Estimates, from a fitted model

# ML-estimated band gap [eV]; ML-estimated heat conductivity [W/(m K)]; ML-estimated Young's modulus [GPa]; ML-estimated Debye characteristic temperature [K]; ML-estimated bulk modulus K [GPa]
Zn0.99Cr0.01O = 3.29, 30, 117, 420, 142
KBi5Se8 = 0.53, 0.68, 42.6, 160, 36.6
ScTl3PbS4 = 1.35, 0.63, 43.9, 170, 31.7
Mo0.04W0.96S2 = 2.07, 100, 103, 260, 57
Zn0.9Cu0.1S = 2.84, 5.5, 83, 330, 76
Sb2Pb2Se3O2 = 0.91, 0.8, 57, 180, 51
Rb0.03Cs0.97AuI3 = 1.07, 0.48, 17.1, 100, 13.9
ScBS3 = 2.40, 5.4, 77, 380, 59
Sr2CaGe2S6O = 3.44, 1.1, 58, 290, 49.2
Nb3SCl7 = 1.26, 2.2, 49.8, 240, 33.3
CsSnCl2.74I0.26 = 2.45, 0.56, 24.9, 160, 19.6
Na1.81Cu1.19AsS4 = 1.92, 1.1, 33.7, 250, 32.6
La5P2S9Cl3 = 3.15, 1.2, 58, 260, 49.8
Li4.28Nd0.72TeO6 = 4.47, 1.7, 135, 510, 91
YbTaTl2Se7 = 0.91, 0.56, 33.6, 140, 28.6
Al0.96In0.04N = 5.54, 35, 305, 890, 203